Estimates, from a fitted model

# ML-estimated melting point [K]
GeMo, 1830
SiAg, 952
NiLa, 1138
CsI$_5$Sn$_2$, 645
Mg$_2$GeSiN$_4$, 1992
Ba$_4$Si$_3$O$_{10}$, 1904
Os$_2$Nd, 2141
AlNa$_3$Ge$_2$O$_7$, 1383
monoclinic Bi$_2$Ni$_3$Te$_2$ (C2/m, monoclinic), 969
Nb$_5$Ti$_2$O$_{20}$, 1547
Ca$_4$H$_4$Rh, 1057
BrF, 250
SnMgP$_2$, 1190
Al$_3$Fe$_2$O$_7$, 2002
Rb3CeBr6, 942
tetragonal HgHBr (P4/nmm, tetragonal), 330
La5Al4Cr3, 1221
Al$_2$Ta, 1994
Li2ZrSeF10, 610
Ho$_{0.85}$Lu$_{0.15}$, 1638
NdLi$_3$Cl$_6$, 808
RbZnIn2Sb3, 838
scandium(III) bromide, 1009
InK$_4$P$_2$S$_9$, 937
Pr$_3$Sc$_5$O$_{12}$, 2400
Sb$_4$V$_5$, 1468
monoclinic I$_2$O$_7$ (C2/c, monoclinic), 483
Zn$_{0.85}$Pd$_{0.15}$Br$_2$, 641
Tc$_2$Sc$_2$S$_7$, 1446